Estimates, from a fitted model

ML-estimated band-gap energy [electron volts]
Na3.94Rb0.06MgSi2Se6, 2.9
MoAg2S2, 1.0
Cs2Ti0.08Sn0.92Br6, 2.5
Ag0.65Bi0.1125Er0.3375F2, 4.2
K1.3Cs0.7S, 3.0
CsTaMoO6, 3.3
Tb2Ir1.88Ta0.12O7 [Fd-3m, #227], 0.35
Cu2Sn0.11Si0.89S3, 2.1
Zn0.9Co0.1Bi2O6, 1.6
HoSeO4, 5.2
CaGaScSe4, 2.0
BaMg2MnSe5 [I4/mcm, #140], 1.8
KBi(SeO4)2, 3.5
InBi2Se4Cl, 1.1
In3Al3Sc4Ag6S18, 2.1
Bi1.99Sn0.01Se3 [R-3m, #166], 0.33